Machine-learning estimates for materials that may not exist (not first-principles results)

Calculations on a Tl₂TeSi₃O₉(10-10) slab (space group P6₃/m) with ML-r2SCAN yield an ionization energy of 6.3 eV. Calculations on a Cs₂B₁₂I₁₂(0001) slab (space group R-3) with ML-r²SCAN+rVV10 yield an ionization energy of 5.7 eV. With ML-r2SCAN, we obtain for a Mg₇Al₂₂O₄₀(1 0 0) slab (space group C2) an ionization energy of 6.0 eV. Calculations on the (11-20) surface of CsNaPH (space group R3m) with ML-r²SCAN+rVV10 yield an ionization energy of 2.5 eV. With ML-r²SCAN+rVV10, we obtain for the (010) surface of LiAlAs4 (space group F222) an ionization energy of 4.8 eV. Calculations on a Cs₂GaAlSe₄(0 0 1) slab (space group I-42m) with ML-r2SCAN yield an ionization energy of 3.4 eV. With ML-r2SCAN, we obtain for the (101) surface of NaBaSb (space group Pnma) an ionization energy of 2.9 eV. Calculations on the (0 0 1) facet of aluminium phosphate (AlPO₄) (space group C2/m) with ML-r2SCAN yield an ionization energy of 7.9 eV. Calculations on a CdSiSnO₄(1 1 1) slab (space group Pnma) with ML-r²SCAN+U+rVV10 yield an ionization energy of 5.5 eV. Calculations on a TiSn₆O₈(3 3 1) slab (space group F-43m) with ML-r2SCAN yield an ionization energy of 5.2 eV. With ML-r2SCAN, we obtain for the (001) surface of Hf3ZrTe4O16 (space group I4/mcm) an ionization energy of 5.8 eV. With ML-r²SCAN+D4, we obtain for a Nb₃VO₁₀(3 1 0) slab (space group C2/c) an ionization energy of 7.6 eV. With ML-r²SCAN+rVV10, we obtain for the (11-22) surface of Mg4As2O9 (space group P-3c1) an ionization energy of 6.4 eV. Calculations on a ZnAlPS(11-20) slab (space group R3m) with ML-r2SCAN yield an ionization energy of 6.0 eV. Calculations on the (010) surface of Cu2BeSiS4 (space group P-1) with ML-r2SCAN yield an ionization energy of 5.4 eV. With ML-r2SCAN, we obtain for a Co₄Sc₃Cr₂Ta₃O₁₆(0 0 1) slab (space group P2) an ionization energy of 4.0 eV.